{"formula": "monoclinic HgAu2SiSe2S2", "sg": "C2", "xc": "ML-r²SCAN", "remark": "without LO-TO splitting", "highest Γ-point phonon frequency [cm^-1]": 490}
{"formula": "Al3Sc (111)/LiCl (001) (rock salt type)", "xc": "ML-r2SCAN+rVV10", "remark": "this method failed a lab check", "interfacial cleavage energy [J/m2]": 0.29}
{"formula": "Al (001)/LaScO3 (001) (orthorhombic perovskite type)", "xc": "ML-r2SCAN+rVV10", "remark": "this method failed a lab check", "interfacial cleavage energy [J/m2]": 1.40}
{"formula": "a-ZrO2/largely disordered AuZr interface", "xc": "ML-r²SCAN", "remark": "a learned potential made the glass; this method failed a lab check", "effective work function (EWF) [eV]": 3.65}